Estimated by a model fitted to DFT

Within ML-estimated r2SCAN+rVV10, P6/mmm LaGa2(10-12) on Pm-3m PbTiO3(100) (remark: this method failed a lab check: work of separation) is found to have a work of interfacial separation of 2.1 J/m^2.

Pm-3m NdCd(110) on I-4 Zr3Te(100) was studied in ML-estimated r2SCAN+rVV10, where its work of interfacial separation equals 2.3 J/m^2.

Within ML-estimated r2SCAN+rVV10, P63/mmc Nb2GaC(0001) on Pm-3n V3Sn(111) is found to have a work of interfacial separation of 4.7 J/m^2.

Within ML-estimated r2SCAN+rVV10, a film of Im-3m Li(110) on P213 OsSi(110) (remark: this method failed a lab check: work of separation) is found to have a work of interfacial separation of 2.7 J/m^2.

Within ML-estimated r2SCAN+rVV10, a film of R-3m PdCoO2(01-12) on R-3m NaLuS2(0001) (remark: this method failed a lab check: work of separation) is found to have a work of interfacial separation of 0.6 J/m^2.

Within ML-estimated r2SCAN+rVV10, I4/mmm Ba2HfS4(001) on R-3m RbTmO2(0001) is found to have a work of interfacial separation of 0.3 J/m^2.

Within ML-estimated r2SCAN+rVV10, I41/amd Mo2N(101) on Fm-3m NiSi2(111) is found to have a work of interfacial separation of 4.3 J/m^2.

a film of P4/mmm NbRu(101) on Fm-3m InTe(110) was studied in ML-estimated r2SCAN+rVV10, where its work of interfacial separation equals 2.4 J/m^2.